Estimates, from a fitted model

# ML-estimated volume per atom [Å³ per atom]; ML-estimated enthalpy of formation ΔH_f [eV per atom]; ML-estimated polycrystalline Young's modulus [GPa]; ML-estimated point of fusion [K]; ML-estimated volume modulus [GPa]
Na2SrH12CCl2O11 = 10.73 -1.35 34.0 629 29.3
CuSnIr2 = 14.73 -0.16 197 1634 225
InGe4Ho4Pd2 = 20.4 -0.94 126 1703 98
cubic Ba2Y0.8La0.2AsO6 (Fm-3m) = 14.76 -3.01 182 2112 136
Y8Rh5C12 = 14.30 -0.49 171 1933 151
Ba2Sr2CeSn3 = 38.1 -0.72 45.4 1429 30.8
Zr4TlC7N3O = 13.63 -0.78 135 1747 107
K2AgDyF6 = 17.22 -3.14 44.7 1052 46.1
Na2InTe2 (P212121) = 31.8 -0.76 24.7 861 20.2
K2MnC4O4 = 15.55 -1.17 45.2 949 41.3
Na2SiTeO6 = 11.59 -2.13 123 1402 87
AgHg2Pb2I9 = 38.4 -0.44 18.3 592 15.7
BaLi2P0.6N1.4O7 = 12.16 -1.88 51 859 41.8
Zn3In4H18C9 = 11.70 0.03 26.3 513 17.2
KDyW2O8 = 13.19 -2.71 99 1584 111
SiCs2H6C4N2F6 = 13.81 -1.38 16.2 534 13.8
YZn2B5O11 = 9.20 -2.75 222 1492 180
Fe1.9Co0.1ScSbO6 = 11.01 -2.20 196 1762 178
Ca4Zn3BiO12 = 13.18 -2.09 108 1450 109
SmP3S9 = 24.2 -0.72 29.9 911 21.2
Na2VAlF7 (C2/c) = 12.27 -3.36 77 1100 65
TiSiPd = 14.73 -0.86 237 1928 175
YNb6In6 = 20.6 -0.23 167 1677 122
Te0.01S0.99O3 = 13.74 -1.20 19.8 300 11.6